glassy Zn0.3Mg0.28Sn0.24In0.18O1.33 was studied in ML-r²SCAN+rVV10 (remark: a learned potential made the glass), where its density equals 5.6 g/cc.
Within ML-r²SCAN+rVV10, glassy Si0.38Ta0.32B0.3O2.01 (remark: a learned potential made the glass) is found to have a density of 4.0 g/cc.
Within ML-r²SCAN+rVV10, glassy SiBTaOxNy (Si:B:Ta = 52:31:17, O:N = 65:35) (remark: a learned potential made the glass) is found to have a density of 3.7 g/cc.
Within ML-r²SCAN+rVV10, glassy BSiAlOxNy (B:Si:Al = 53:26:21, O:N = 41:59) (remark: a learned potential made the glass) is found to have a density of 2.5 g/cc.
glassy Y0.89Ti0.11O1.555 was studied in ML-r²SCAN+rVV10 (remark: a learned potential made the glass), where its density equals 5.0 g/cc.
Within ML-r²SCAN+rVV10, amorphous Si29Ge7Se56Te8 (remark: a learned potential made the glass) is found to have a density of 3.5 g/cc.
Within ML-r²SCAN, a-Fe0.57Co0.26Y0.17 (remark: a learned potential made the glass) is found to have a density of 7.0 g/cc.
glassy SiMgHfAlOxNy (Si:Mg:Hf:Al = 47:27:21:5, O:N = 92:8) was studied in ML-r²SCAN+rVV10 (remark: a learned potential made the glass), where its density equals 4.3 g/cc.
Within ML-r²SCAN, a-Ni0.67Co0.25Si0.08 (remark: a learned potential made the glass) is found to have a density of 8.6 g/cc.
glassy W0.71Y0.15N0.14 was studied in ML-r²SCAN (remark: a learned potential made the glass), where its density equals 14.3 g/cc.
Within ML-r²SCAN+rVV10, glassy LaBOxNy (La:B = 83:17, O:N = 65:35) (remark: a learned potential made the glass) is found to have a density of 5.9 g/cc.
a-Mo0.84Ta0.08Zr0.08 was studied in ML-r²SCAN (remark: a learned potential made the glass), where its density equals 10.1 g/cc.
Within ML-r²SCAN+rVV10, glassy SiBPOxNy (Si:B:P = 67:25:8, O:N = 50:50) (remark: a learned potential made the glass) is found to have a density of 2.5 g/cc.
a-Fe0.48Co0.24Ta0.12P0.16 was studied in ML-r²SCAN (remark: a learned potential made the glass), where its density equals 9.2 g/cc.
Within ML-r²SCAN+rVV10, glassy As0.38Sb0.26Te0.36 (remark: a learned potential made the glass) is found to have a density of 5.6 g/cc.
amorphous Si56Ni29B11Ge4 oxide was studied in ML-r²SCAN+rVV10 (remark: a learned potential made the glass), where its density equals 2.8 g/cc.
Within ML-r²SCAN, amorphous Mo82Cu14Y4 (remark: a learned potential made the glass) is found to have a density of 9.5 g/cc.
a-Zr0.74Ni0.07Si0.12P0.07 was studied in ML-r²SCAN (remark: a learned potential made the glass), where its density equals 6.3 g/cc.
Within ML-r²SCAN+rVV10, glassy Si0.94Te0.04P0.02O2.01 (remark: a learned potential made the glass) is found to have a density of 2.4 g/cc.
glassy In0.12Ga0.07S0.81 was studied in ML-r²SCAN+rVV10 (remark: a learned potential made the glass), where its density equals 2.9 g/cc.
amorphous Si64Zr18Pd18 oxynitride with 32% N was studied in ML-r²SCAN+rVV10 (remark: a learned potential made the glass), where its density equals 3.7 g/cc.
Within ML-r²SCAN, a-Fe0.35Co0.27B0.38 (remark: a learned potential made the glass) is found to have a density of 7.3 g/cc.
Within ML-r²SCAN+rVV10, glassy HfZrOxNy (Hf:Zr = 66:34, O:N = 80:20) (remark: a learned potential made the glass) is found to have a density of 8.3 g/cc.
amorphous Co65P12B13W10 was studied in ML-r²SCAN (remark: a learned potential made the glass), where its density equals 9.7 g/cc.